Output of a DFT surrogate for known or invented materials:

ML-r²SCAN with hybrid band edges predicts that the tungsten diselenide monolayer–amorphous Ga0.7Hf0.3O1.65 interface (remark: a learned potential made the glass; this method failed a lab check) has a ΔE_c (Ga0.7Hf0.3O1.65 relative to WSe2) of 0.11 eV.